Surrogate-model predictions

Formula & Case & Functional & Remark & Donor level (+/0) above E$_{v}$ [eV] \\
\hline
m-HfO$_{2}$ & (Lu$_\text{Hf}$ + O$_\text{i}$) complex & ML-predicted HSE06 & shallow levels aren't counted & 1.19 \\